# Neural-network predictions (not first-principles results)

| Crystal | Space group | Case | Theory | Remark | Formation energy in the +1 charge state with the Fermi level at the valence band maximum [eV] |
|---|---|---|---|---|---|
| AgGaSe2 | Pna21 | Ag on Ga's site, in the growth that favours it most | ML-r²SCAN with HSE06 band edges | further charges may be stable | 1.40 |
| cubic diamond (carbon) | - | substitutional boron atom (BC), at the defect's most favorable μ limit | ML-r²SCAN with HSE06 band edges | further charges may be stable | 2.77 |
| Hg2SnSe4 | Cmce | interstitial H, in the growth that favours it most | ML-r²SCAN with HSE06 band edges | further charges may be stable | 0.18 |
| dilanthanum triselenide | #62 | interstitial lanthanum (La_i), at the defect's most favorable μ limit | ML-r²SCAN+rVV10 with HSE06 band edges | further charges may be stable | 1.99 |
| Cu2LaO2Se2Ti | #99 | nitrogen atom occupying an oxygen lattice site (NO), at the defect's most favorable μ limit | ML-r²SCAN with HSE06 band edges | further charges may be stable | 2.14 |
| CdOSeZn | #160 | antimony atom occupying a zinc lattice site (SbZn), at the defect's most favorable μ limit | ML-r²SCAN+rVV10 with HSE06 band edges | further charges may be stable | 0.15 |
| molybdic anhydride | #2 | nitrogen atom occupying an oxygen lattice site (NO), at the defect's most favorable μ limit | ML-r²SCAN with HSE06 band edges | further charges may be stable | 2.65 |
| Ga3N4Tm | #8 | vacancy on the nitrogen sublattice (VN), at the defect's most favorable μ limit | ML-r²SCAN with HSE06 band edges | further charges may be stable | -0.98 |